Machine-learning estimates, not calculations

ML-estimated r2SCAN+rVV10 run on P4/mmm TiAlN2(001) [rock salt (100)] on I4/m Ba2CaWO6(110) (remark: this method failed a lab check: work of separation) finished: work of separation = 2.95 J/m^2